Estimated by a model fitted to DFT

tetragonal MoO2(100)/Hf(0001) junction by ML-predicted r2SCAN+rVV10 -> ideal work of separation (W_sep) 4.22 J m-2
Nb6C5(11-1)/cubic ZnS(110) junction by ML-predicted r2SCAN+rVV10 (remark: this method failed a lab check: work of separation) -> ideal work of separation (W_sep) 2.02 J m-2
TiSi2(001) [Cmcm]/hexagonal CdS(11-20) junction by ML-predicted r2SCAN+rVV10 (remark: this method failed a lab check: work of separation) -> ideal work of separation (W_sep) 0.88 J m-2
KAuO2(001)/ScPtSb(110) junction by ML-predicted r2SCAN+rVV10 -> ideal work of separation (W_sep) 0.29 J m-2
I41/amd Mo2N(100) on Pmmm KAuO2(011) by ML-predicted r2SCAN+rVV10 (remark: this method failed a lab check: work of separation) -> ideal work of separation (W_sep) 2.06 J m-2
V8N(110)/TiGe2(111) junction by ML-predicted r2SCAN+rVV10 -> ideal work of separation (W_sep) 3.89 J m-2
Fm-3m LaS(100) on Fm-3m TaN(100) by ML-predicted r2SCAN+rVV10 -> ideal work of separation (W_sep) 1.13 J m-2
CoGa(110)/GeS(100) junction by ML-predicted r2SCAN+rVV10 (remark: this method failed a lab check: work of separation) -> ideal work of separation (W_sep) 1.03 J m-2
Li(110)/PtTe(0001) junction by ML-predicted r2SCAN+rVV10 -> ideal work of separation (W_sep) 1.54 J m-2
CdP2(110)/K3P(10-10) junction by ML-predicted r2SCAN+rVV10 -> ideal work of separation (W_sep) 0.9 J m-2
Ru(10-11)/B(01-12) junction by ML-predicted r2SCAN+rVV10 (remark: this method failed a lab check: work of separation) -> ideal work of separation (W_sep) 5.09 J m-2
LiTl(111)/Pt3Si(11-1) junction by ML-predicted r2SCAN+rVV10 -> ideal work of separation (W_sep) 2.34 J m-2
YGe3(001)/BaNb7O9(001) junction by ML-predicted r2SCAN+rVV10 -> ideal work of separation (W_sep) 1.11 J m-2
Co2Al9(101)/SnSe(100) [Pnma] junction by ML-predicted r2SCAN+rVV10 (remark: this method failed a lab check: work of separation) -> ideal work of separation (W_sep) 1.25 J m-2
interface between Rh(001) and Zr-terminated Zr2SnC(0001) by ML-predicted r2SCAN+rVV10 (remark: this method has passed no lab check, and failed one on pairs that react) -> separation work 5.55 J m-2
Pd2Si(0001)/Ca4As2O(001) junction by ML-predicted r2SCAN+rVV10 (remark: this method failed a lab check: work of separation) -> ideal work of separation (W_sep) 1.46 J m-2